# Surrogate-model predictions

Task: estimate the ML-r2SCAN meta-GGA result for Tl3As6Ru8Rh4 (I4/mmm).
Answer: degree of transport spin polarisation 12 %

Task: estimate the ML-r2SCAN meta-GGA result for ZnAuSr4 (P4/mmm).
Answer: lowest plasmon excitation energy 7.9 eV

Task: estimate the ML-r²SCAN+rVV10 result for SmFrTe2 (R-3m).
Answer: effective mass of holes in the a–b plane 0.41 m₀

Task: estimate the ML-r2SCAN meta-GGA result for Ni10ZrCa (Pmmm).
Answer: lowest plasmon excitation energy 8.9 eV

Task: estimate the ML-r²SCAN+rVV10 result for copper germanium telluride (Cu2GeTe3) (Imm2).
Answer: ρλ along the worst axis 152 ×10⁻¹⁶ Ω m²

Task: estimate the ML-r²SCAN+rVV10 result for CdBe2Se3 (Cc).
Answer: calculated density 5.02 g/cm³

Task: estimate the ML-r2SCAN meta-GGA result for CrMg2F7 (R3m) (300 K).
Answer: Λ_median of heat-carrying phonons 18.7 nm

Q: What does ML-r2SCAN meta-GGA give for ordered Ti2Sn0.5Si0.5C (I41/acd)?
A: The C11 is 299 GPa.

Task: estimate the ML-r2SCAN meta-GGA result for MnCaAgNF (P4/nmm).
Answer: magnetic moment 0.000 Bohr magnetons per atom

Q: What does ML-r2SCAN meta-GGA give for LaBa (Pnma)?
A: The bulk modulus under hydrostatic loading is 13 GPa.

Q: What does ML-r2SCAN meta-GGA give for TlIrO3 (R-3)?
A: The resistivity–mean free path product (ρλ) is 122 ×10⁻¹⁶ Ω m².

Q: What does ML-r²SCAN+rVV10 give for Mg3LaSb2 (C2/m)?
A: The magnetic moment is 0.000 Bohr magnetons per atom.